Machine-learning estimates, not calculations

ML-estimated DFT-r2SCAN run on rutile GeO₂, W hopping between interstitial positions, 4+ charge state finished: migration barrier = 2.14 eV
surrogate DFT-HSE06 run on beta-SiC, Mg-B pair (MgSi–BC) finished: binding energy (positive if they attract) (between neutral defects) = 1.46 eV